monoclinic MoNi (C2/m) by ML-DFT (r2SCAN) → heat of formation 0.0 eV/atom
non-crystalline Te-Y-Se (22 at.% Y and 10 at.% Se, balance Te) by ML-r2SCAN+rVV10 (remark: a learned potential made the glass) → modulus of elasticity 27 GPa
BaLaGaS4 (P21/m), S on Ba's site by ML-hybrid DFT (HSE06) (remark: further charges may be stable) → (0/−1) level relative to the valence band maximum 1.2 eV
orthorhombic Ca<sub>2</sub>In<sub>2</sub>Pt<sub>3</sub>Si (Imm2) by ML-DFT (r2SCAN) → estimated band gap E<sub>g</sub> 0.0 eV
In0.125Al0.125Ga0.75As0.375Sb0.625/In0.5625Al0.4375As0.25P0.75 on InP(110) by ML-HSE06+SOC (remark: this method failed a lab check) → valence band discontinuity ΔE<sub>v</sub> (positive if higher in In<sub>0.125</sub>Al<sub>0.125</sub>Ga<sub>0.75</sub>As<sub>0.375</sub>Sb<sub>0.625</sub>) 1.0 eV
tetragonal Au<sub>2</sub>Ca<sub>4</sub>O<sub>8</sub>Sr (I4/mmm) by ML-DFT (r2SCAN) → conduction-band effective mass 0.6 m0
triclinic CsF<sub>6</sub>KSn (P-1) by ML-DFT (r2SCAN) → static dielectric constant κ 5.8
monoclinic Cs<sub>6</sub>GaSb<sub>4</sub>Tl (Cm), temperature: 300 by ML-DFT (r2SCAN) → isotope-pure κ<sub>ph</sub> at T = 300 K, averaged over directions (BTE, r2SCAN) 0.24 W/(m K)
junction between In<sub>0.6875</sub>Ga<sub>0.3125</sub>As<sub>0.125</sub>P<sub>0.875</sub> and Al<sub>0.375</sub>Ga<sub>0.625</sub>P<sub>0.6875</sub>Sb<sub>0.3125</sub> on GaAs(110) by ML-HSE06+SOC (remark: this method failed a lab check) → conduction band discontinuity ΔE<sub>c</sub> (positive if higher in Al<sub>0.375</sub>Ga<sub>0.625</sub>P<sub>0.6875</sub>Sb<sub>0.3125</sub>) 0.2 eV
tetragonal calcium stannate (CaSnO<sub>3</sub>) (I4<sub>1</sub>/a), C<sub>O</sub> by ML-hybrid DFT (HSE06) (remark: further charges may be stable) → (0/−1) level relative to the valence band maximum 3.3 eV
monoclinic CaPt<sub>4</sub>Y<sub>3</sub> (12-1) surface (Pm) by ML-DFT (r2SCAN) → γ<sub>surf</sub> 1.1 J/m²
junction between Ba<sub>0.5</sub>Ca<sub>0.5</sub>Sn<sub>0.5</sub>Ti<sub>0.5</sub>O<sub>3</sub> and K<sub>x</sub>Ag<sub>1−x</sub>NbO<sub>3</sub> (x = 0.5) on SrTiO<sub>3</sub>(001) by an ML model of a dielectric-dependent hybrid+SOC (remark: this method failed a lab check) → valence band discontinuity ΔE<sub>v</sub> (positive if higher in Ba<sub>0.5</sub>Ca<sub>0.5</sub>Sn<sub>0.5</sub>Ti<sub>0.5</sub>O<sub>3</sub>) -0.9 eV